| Formula | Space group | System | Theory | IP [eV] |
|---|---|---|---|---|
| monoclinic Mg2V2O7 (magnesium vanadium oxide) | C2/m | (11-1) surface, from the bulk band edges | ML-r²SCAN | 8.54 |
| tetragonal SrPbS2 (strontium lead sulfide) | P4/mmm | (113) surface, from the bulk band edges | ML-r²SCAN | 3.96 |
| orthorhombic CsK2CuGe4 (cesium potassium copper germanide) | Pnma | (101) surface, from the bulk band edges | ML-HSE06 | 2.77 |
| triclinic Li7BiPIrSe3 | P-1 | (-121) surface, from the bulk band edges | ML-r²SCAN | 3.85 |
| orthorhombic Ca2SiS4 | Pnma | (101) surface, from the bulk band edges | ML-r2SCAN+rVV10 | 6.08 |
| monoclinic MgTiO3 (magnesium titanium oxide) | P2_1/c | (010) surface, from the bulk band edges | ML-HSE06 | 8.18 |
| Na3Mn2H12Ir5F18 | R-3 | (10-14) surface, from the bulk band edges | ML-r²SCAN | 5.62 |
| orthorhombic Sb2Te2Se | Pnma | (010) surface, from the bulk band edges | ML-r2SCAN+rVV10 | 4.75 |
| ZnAl2O4 | Fd-3m | (111) surface, from the bulk band edges | ML-r²SCAN | 4.80 |
| triclinic LaGd3(InO3)4 | P-1 | (11-2) surface, from the bulk band edges | ML-r²SCAN | 6.27 |
| monoclinic RaSr2WSO5 | C2/m | (001) surface, from the bulk band edges | ML-HSE06 | 3.71 |
| monoclinic Ge4Si5O18 | C2/c | (20-1) surface, from the bulk band edges | ML-r²SCAN | 8.62 |